Surrogate-model predictions

C [Fd-3m], interstitial Cr next to interstitial Li | ML-estimated HSE06 | binding energy (positive if they attract) (Cr_i(-1) + Li_i(0) → Cr_i–Li_i(-1)): 3.11 eV
monoclinic ZrO2, Ba on Zr's site next to La on Zr's site | estimated HSE06 | binding energy of the pair in charge state -1: 0.48 eV
bixbyite Y2O3, Cl_i defect in the first coordination shell of Cu occupying one Y site | ML-predicted HSE06 | defect-pair binding energy for Cu_Y(-2) + Cl_i(-1) → Cu_Y–Cl_i(-3): 0.2 eV
wurtzite AlN, nearest-neighbor pair of a vacant N site and Sn replacing an Al atom | estimated HSE06 | binding energy (positive if they attract) (Sn_Al(0) + v_N(0) → Sn_Al–v_N(0)): 3.15 eV
alpha-Al2O3 [R-3c], Si at a site normally held by Al and a single K interstitial side by side | surrogate HSE06 | E_B (neutral): 3.04 eV
β-Ga2O3, first-neighbour pair formed by an interstitial F atom and Si occupying one Ga site | estimated HSE06 | binding energy of the +1 complex: -0.04 eV
hexagonal La2O3 [P-3m1], one C atom in place of a host O atom with substitutional Cu on the La site as its nearest neighbour | surrogate HSE06 | binding energy of the +2 complex: 3.35 eV
Si, oxygen interstitial defect complexed with a vanadium interstitial defect | ML-predicted HSE06 | binding energy (positive if they attract) (Fermi level at mid-gap): 0.79 eV
3C-SiC [F-43m], complex of P on the C site and interstitial Li | ML-HSE06 | energy released by the reaction P_C(+1) + Li_i(+1) → P_C–Li_i(+2): -0.33 eV
Hf0.5Zr0.5O2 in hafnia's polar orthorhombic form, with Hf and Zr in alternate (001) planes, nearest-neighbor pair of a carbon interstitial and iron in place of one zirconium atom | ML-estimated HSE06 | binding energy (positive if they attract) (Fe_Zr(-2) + C_i(+4) → Fe_Zr–C_i(+2)): 3.02 eV
β-Si3N4 [P63/m], Ge on Si's site next to interstitial Si | ML-HSE06 | binding energy at E_F = the valence band's top: 0.16 eV
zinc-blende GaAs, N on As's site next to Sb on Ga's site | ML-predicted HSE06 | binding energy (positive if they attract) (N_As(0) + Sb_Ga(+2) → N_As–Sb_Ga(+2)): -0.15 eV